Cu2RaO4 (C2/c) by ML-r²SCAN shifted to the HSE06 gap → predicted absorption onset relative to the band gap 0.08 eV
Os2NaRbO8 (P-3m1) by ML-r²SCAN shifted to the HSE06 gap → predicted absorption onset relative to the band gap 0.06 eV
Bi2GeO5 (Cmc2_1) by ML-r²SCAN shifted to the HSE06 gap → predicted absorption onset relative to the band gap 0.40 eV
Rb3Np2Br9 (P-3m1) by ML-r²SCAN+rVV10 shifted to the HSE06 gap → predicted absorption onset relative to the band gap 0.12 eV
LiHgBBr4 (C2/m) by ML-r²SCAN+rVV10 shifted to the HSE06 gap → predicted absorption onset relative to the band gap 0.20 eV
Cu7Si2TcSb2S6 (P2/m) by ML-r²SCAN shifted to the HSE06 gap → predicted absorption onset relative to the band gap 0.20 eV
NiRb4P2S8 (P-1) by ML-r²SCAN+rVV10 shifted to the HSE06 gap → predicted absorption onset relative to the band gap 0.23 eV
MnNi2O4 (P-1) by ML-r²SCAN+U shifted to the HSE06 gap → predicted absorption onset relative to the band gap 0.23 eV
CaNa6I8 (Fm-3m) by ML-r²SCAN shifted to the HSE06 gap + spin-orbit coupling → predicted absorption onset relative to the band gap 0.04 eV
TiLi5P3 (C2/c) by ML-r²SCAN shifted to the HSE06 gap → predicted absorption onset relative to the band gap 0.31 eV
AgKTeF6 (P312) by ML-r²SCAN shifted to the HSE06 gap + spin-orbit coupling → predicted absorption onset relative to the band gap 0.17 eV
Cr2GdKO8 (C2/m) by ML-r²SCAN+U shifted to the HSE06 gap → predicted absorption onset relative to the band gap 0.17 eV
Tl4K3AgCl8 (R-3m) by ML-r²SCAN+rVV10 shifted to the HSE06 gap → predicted absorption onset relative to the band gap 0.31 eV
Na2KAsBr6 (R3) by ML-r²SCAN+rVV10 shifted to the HSE06 gap → predicted absorption onset relative to the band gap 0.01 eV
Rb3Tm2Li4Cl13 (Pn-3) by ML-r²SCAN+rVV10 shifted to the HSE06 gap (remark: 4f levels left out) → predicted absorption onset relative to the band gap 0.11 eV
UPdLiSe3 (P-1) by ML-r²SCAN+rVV10 shifted to the HSE06 gap → predicted absorption onset relative to the band gap 0.13 eV